Calculated results with some random noise added

When Ti_int carrying total charge +2 in BN (hexagonal, unpaired electrons: 2) is calculated with approximate r2SCAN, the kinetic barrier to long-range diffusion (within the (0 0 1) plane) is 0.97 eV.
When the +1 state of F_O bound to a nearest-neighbour O vacancy in HfO2 [P21/c] (monoclinic) is calculated with approximate r2SCAN, the migration barrier (within the (1 0 0) plane) is 2.71 eV.
When the interstitial B atom in the +3 charge state in garnet Y3Al5O12 is calculated with approximate r2SCAN, the migration barrier (in all three dimensions) is 0.93 eV.
When vanadium migration by the interstitial mechanism in In2O3 [Ia-3] (bixbyite, charge +3, unpaired electrons: 2) is calculated with approximate r²SCAN, the migration barrier (in all three dimensions) is 1.24 eV.